Estimates, from a fitted model

# ML-estimated mean atomic volume [Å³]; ML-estimated heat of formation [eV per atom]
NpFeAgO$_4$F = 13.5, -2.2
PuUSeO$_7$ = 15.0, -2.6
NiUSi$_2$O$_8$ = 12.7, -2.8
Th2Ta3H5SN4Br4 = 17.4, -1.2
BaUSi$_2$S$_8$ = 25, -1.3
U$_2$SeN$_2$O$_{10}$ = 16.2, -1.8
LiUO$_2$ (lithium uranium oxide) = 12.3, -3.0
Rb$_2$Th$_{0.96}$U$_{0.04}$F$_6$ (rubidium thorium uranium fluoride) = 17.4, -3.8
Eu0.8Ca0.2Po = 37, -1.6
Np$_3$Rh$_3$C$_5$ (neptunium rhodium carbide) = 13.9, -0.36
UPt$_2$Fe$_3$ intermetallic = 15.5, -0.39
Th0.5Zr0.5SiO4 = 12.3, -3.6
UAg$_2$As$_2$H$_2$CO$_8$ = 13.5, -1.5
NaCaBeTh$_2$O$_6$F = 13.3, -3.5
Na$_4$UMo$_6$C$_8$O$_{10}$ (#2) = 13.2, -1.2
Si$_{0.85}$Np$_{0.15}$I$_4$ (#205) = 42, -0.51